# Surrogate-model predictions

[ML-r2SCAN+rVV10] amorphous P53La42Fe5 oxide (remark: a learned potential made the glass): mass density ρ_m = 4.44 g/cm³
[ML-r2SCAN] AgCd2B3 (#187): room-temperature resistivity = 7.8 μΩ·cm
[ML-HSE06+SOC] AlxGa1−xP (x = 0.8125)–GaAs0.25P0.6875Sb0.0625 heterointerface, (110) orientation, at the in-plane lattice constant of ZnS0.8125Se0.1875 (remark: this method failed a lab check): conduction-band edge of GaAs0.25P0.6875Sb0.0625 above that of Al0.8125Ga0.1875P = 0.38 eV
[ML-r2SCAN with HSE06 band edges] HfZrSe4 (P-1), Se vacancy, in the growth that favours it most (remark: further charges may be stable): defect formation energy at mid-gap = 1.19 eV
[ML-r2SCAN] Sr5Ge3 on a Ga2AsP(001) substrate: energy per unit interface area = -0.57 J m-2
[ML-r2SCAN+rVV10 with HSE06 band edges] Pt3Sn(111) on an orthorhombic perovskite-structured SrHfO3(001) substrate: Schottky barrier height for electrons = 2.73 eV
[ML-r2SCAN+rVV10] a-B27.7Sn10.2O62 (remark: a learned potential made the glass): mass density ρ_m = 3.38 g/cm³
[ML-r2SCAN] Mn2TaTi (#123): ΔH_f = -0.12 eV per atom
[ML-r2SCAN+rVV10] bilayer PbF4 (remark: this method failed a lab check): work of separation = 0.437 J m-2
[ML-r2SCAN] Ag6Cu3Ga6LaSr4 (#6): intraband plasma frequency = 3.61 eV
[ML-r2SCAN] ScPd (Pm-3m), Pd and Sc on each other's sites, charge: 0: close anti-site pair energy = 2.27 eV
[ML-r2SCAN on a learned potential's paths] Ta2Sr2O7 (#227), Sr hopping between interstitial positions, ion charge: 2, path: the easiest: activation energy for migration = 1.44 eV